# Predictions of a model fitted to DFT for possibly hypothetical materials (not first-principles results)

- Li7La7Cu9Sn15Bi10 in P4/nmm: ML-r²SCAN+rVV10 formation energy from the elements -0.5 eV per atom
- InAlN (In content 18.75%)/AlN heterostructure, (0001) orientation, at the in-plane lattice constant of ZnO: ML-HSE06 + SOC (remark: this method failed a lab check) ΔEc (second layer relative to the first layer) 1.0 eV
- tetragonal ordered LiIn0.5Al0.5Se2 in I-4: ML-r2SCAN meta-GGA estimated electronic band gap 2.7 eV
- scheelite thorium orthogermanate: ML-HSE06 hybrid DFT ion-clamped dielectric constant 3.9
- amorphous Al2O3 covered by crystalline IrNb: ML-r2SCAN meta-GGA (remark: a learned potential made the glass; this method failed a lab check) effective work function 4.4 eV
- In0.5Ga0.5As0.5625P0.4375/MgS0.9375Te0.0625 on InP(001): ML-HSE06 + SOC (remark: this method failed a lab check) ΔEc (second layer relative to the first layer) 0.9 eV
- H-terminated diamond(001)–ScB2 interface: ML-r²SCAN with HSE06 band edges (remark: this method failed a lab check) electron barrier height 4.8 eV
- Na2NbP3Rh2O14 in P21: ML-r2SCAN meta-GGA electron band mass 3 mₑ